| Compound | Symmetry | System | Functional | Ionization potential (IP) [eV] |
|---|---|---|---|---|
| monoclinic SrAlSiN3(10-2) slab | P2_1, #4 | from the bulk band edges | ML-r²SCAN | 3.9 |